Properties predicted by machine learning (not first-principles results):

ML-DFT (r2SCAN) predicts that orthorhombic WRh₃Ir₂ in Pmmn, orthorhombic has a K/μ of 1.90.